Estimated by a model fitted to DFT

surrogate HSE run on monoclinic HfO2, silicon-beryllium pair (Si_O–Be_i) finished: binding energy (positive = bound) for Fermi level at the host's own trapped hole's level = -2.01 eV
ML-HSE run on alpha-quartz O2Si, potassium-lithium pair (K_i–Li_i) finished: binding energy (positive = bound) for K_i[+] + Li_i[+] -> (K_i–Li_i)[2+] = -1.02 eV